Surrogate-model predictions

Compound  Method  Remark  Work of separation [J/m²]
ZrMo<sub>2</sub>(100) (Fd-3m) on a NdZn(100) (Pm-3m) substrate  estimated r²SCAN+rVV10  -  3.76
CuSe<sub>2</sub>(010) (Pnnm) on an OsP<sub>2</sub>(010) (Pnnm) substrate  estimated r²SCAN+rVV10  this method failed a lab check: work of separation  1.65
K(110)/rock salt-type VC(110) interface  estimated r²SCAN+rVV10  this method has passed no lab check, and failed one on pairs that react  1.33
Pm-3m LaMg(110) on P63/mmc Zn(0001)  estimated r²SCAN+rVV10  -  1.87